ordered K$_{0.5}$Rb$_{0.5}$ClO$_{3}$ (R3m, #160); ML-r2SCAN; refractive index anisotropy (Δn) 0.059
LiY$_{3}$SiS$_{7}$ (P6$_{3}$, #173); ML-r2SCAN; refractive index anisotropy (Δn) 0.007
Pb3O4 (P21/c); ML-HSE06; refractive index anisotropy (Δn) 0.105
Na$_{4}$HfSe$_{4}$ (I-42m, #121); ML-HSE06; refractive index anisotropy (Δn) 0.010
LaMoN$_{3}$ (Cm, #8); ML-HSE06; refractive index anisotropy (Δn) 0.350
NiSnO$_{3}$ (R3c, #161); ML-r2SCANh, of the electrons alone, at long wavelengths; refractive index anisotropy (Δn) 0.031
Mn$_{2}$Zr$_{3}$O$_{8}$ (C2/m, #12); ML-r2SCAN+U and HSE06; refractive index anisotropy (Δn) 0.176
Ra$_{3}$Lu$_{4}$O$_{9}$ (P2/m, #10); ML-r2SCAN0, of the electrons alone, at long wavelengths; refractive index anisotropy (Δn) 0.027
Zn$_{2}$NiN$_{2}$ (I4/mmm, #139); ML-HSE06; refractive index anisotropy (Δn) 0.461
GeAsP (P21); ML-HSE06; refractive index anisotropy (Δn) 0.291
La$_{3}$(TeO$_{6}$)(GdO$_{3}$) (P6$_{3}$, #173); ML-r2SCAN; refractive index anisotropy (Δn) 0.020
CuFeAu$_{2}$O$_{6}$ (C2/c, #15); ML-r2SCAN and HSE06; refractive index anisotropy (Δn) 0.661
RbYP$_{4}$O$_{12}$ (Cmm2, #35); ML-r2SCAN; refractive index anisotropy (Δn) 0.013
Na2AgSb (Cmcm); ML-r2SCAN and r2SCAN+rVV10; refractive index anisotropy (Δn) 0.901
Sn$_{2}$Sb$_{2}$O$_{7}$ (C2/m, #12); ML-r2SCAN; refractive index anisotropy (Δn) 0.147
MgTa$_{2}$N$_{4}$ (P6$_{3}$mc, #186); ML-HSE06; refractive index anisotropy (Δn) 0.497
Li$_{9}$Zr$_{3}$W$_{3}$N$_{13}$ (Pmn2$_{1}$, #31); ML-r2SCAN; refractive index anisotropy (Δn) 0.247
BaSrLa2Fe2O8 (I4mm); ML-HSE06; refractive index anisotropy (Δn) 0.031
Sr3In4Fe2W2O20 (R-3); ML-r2SCAN+U and HSE06; refractive index anisotropy (Δn) 0.215
Ba6MgF14 (R-3); ML-HSE06; refractive index anisotropy (Δn) 0.005
InGa$_{11}$O$_{17}$ (P6$_{3}$/mmc, #194); ML-r2SCAN; refractive index anisotropy (Δn) 0.027
wurtz-stannite Cu$_{2}$HgSiS$_{4}$; ML-r2SCAN, of the electrons alone, at long wavelengths; refractive index anisotropy (Δn) 0.130
KCdSnBr5 (C2/c, monoclinic); ML-HSE06; refractive index anisotropy (Δn) 0.087
LiRe2SiAg3O11 (I-4); ML-HSE06; refractive index anisotropy (Δn) 0.024